Output of a DFT surrogate:

Calculations on a neutral Pt monovacancy (V$_{\mathrm{Pt}}$) in Sc$_{2}$AlSn$_{3}$Pt$_{18}$ [P$\bar{4}$3m] (Pt-rich) with ML-r2SCAN yield a formation energy of 0.61 eV.